Properties predicted by machine learning for real and hypothetical materials

With ML-HSE06 on a learned potential's paths, we obtain for S migration by the interstitial mechanism in MgFeSbS (R3m) (path: the easiest) a migration barrier of 0.6 eV.
With ML-r2SCAN on a learned potential's paths, we obtain for V_Te migration in Cs3K2Ag10Te6S4 (P-1) (path: the easiest) a migration barrier of 0.8 eV.
With ML-HSE06 on a learned potential's paths, we obtain for Zn migration by the vacancy mechanism in Zn5P2SO9 (P3m1) (charge: 2, path: the easiest) a migration barrier of 0.7 eV.
Calculations on O migration by the interstitial mechanism in YIn3Si2Ni6O22 (Cm) (charge: -2, path: the easiest) with ML-r2SCAN on a learned potential's paths yield a migration barrier of 1.3 eV.
Calculations on Al diffusing interstitially in Al2In3Ga3P8 (P2_1) (ion charge: 3, path: the easiest) with ML-HSE06 on a learned potential's paths yield a migration barrier of 1.3 eV.
Calculations on O migration by the vacancy mechanism in Ti7SiO16 (P4122) (charge: -2, path: the easiest) with ML-r2SCAN on a learned potential's paths yield a migration barrier of 0.9 eV.
With ML-HSE06 on a learned potential's paths, we obtain for S migration by the vacancy mechanism in Y2S3 (Fddd) (charge: -2, path: the easiest) a migration barrier of 1.6 eV.
With ML-HSE06 on a learned potential's paths, we obtain for Ba diffusing interstitially in BaHfGe3O9 (P-6c2) (ion charge: 2, path: the easiest) a migration barrier of 2.0 eV.
With ML-r2SCAN on a learned potential's paths, we obtain for V_O migration in In3LaO6 (Ia-3) (ion charge: -2, path: the easiest) a migration barrier of 0.7 eV.
With ML-r2SCAN+rVV10 on a learned potential's paths, we obtain for Tb diffusing interstitially in Tb2CdS4 (Fd-3m) (ion charge: 2, path: the easiest) a migration barrier of 1.6 eV.
With ML-r2SCAN on a learned potential's paths, we obtain for N diffusing interstitially in antiperovskite PtCu3N (path: the easiest) a migration barrier of 1.4 eV.
Calculations on V_Ba migration in Ba2Cu3O5 (Cmmm) (ion charge: 2, path: the easiest) with ML-HSE06 on a learned potential's paths yield a migration barrier of 2.4 eV.
Calculations on O migration by the vacancy mechanism in In9Co2I4O9 (C2) (charge: -2, path: the easiest) with ML-HSE06 on a learned potential's paths yield a migration barrier of 0.9 eV.
With ML-r2SCAN on a learned potential's paths, we obtain for Ba migration by the vacancy mechanism in BaRh3Si2 (Imma) (path: the easiest) a migration barrier of 1.2 eV.
With ML-r2SCAN on a learned potential's paths, we obtain for V_Ru migration in YInGa6CuRu2 (P1) (path: the easiest) a migration barrier of 2.6 eV.
With ML-HSE06 on a learned potential's paths, we obtain for V_F migration in YAgHg2F8 (I4/mmm) (ion charge: 2, path: the easiest) a migration barrier of 0.2 eV.
With ML-r2SCAN on a learned potential's paths, we obtain for Ca diffusing interstitially in Ca3GeO (Imma) (ion charge: 2, path: the easiest) a migration barrier of 0.2 eV.
With ML-r2SCAN+U on a learned potential's paths, we obtain for O migration by the vacancy mechanism in SrCdO2 (Pnma) (charge: -2, path: the easiest) a migration barrier of 0.8 eV.
Calculations on V_Br migration in GaSn2Br5 (Cmcm) (ion charge: -1, path: the easiest) with ML-HSE06 on a learned potential's paths yield a migration barrier of 0.3 eV.
With ML-r2SCAN on a learned potential's paths, we obtain for V_O migration in Ca2Ti2Si5O16 (R3) (ion charge: -2, path: the easiest) a migration barrier of 0.8 eV.
With ML-HSE06 on a learned potential's paths, we obtain for V_Li migration in LiMnSi2O6 (C2/m) (ion charge: 1, path: the easiest) a migration barrier of 1.1 eV.
Calculations on O migration by the vacancy mechanism in Sr2ZnRuO6 (C2/m) (path: the easiest) with ML-r2SCAN on a learned potential's paths yield a migration barrier of 0.7 eV.
With ML-r2SCAN on a learned potential's paths, we obtain for Sr diffusing interstitially in SrPdO3 (Pm-3m) (ion charge: 2, path: the easiest) a migration barrier of 1.2 eV.
Calculations on In diffusing interstitially in SiIn2 (I4/mcm) (path: the easiest) with ML-r2SCAN on a learned potential's paths yield a migration barrier of 0.1 eV.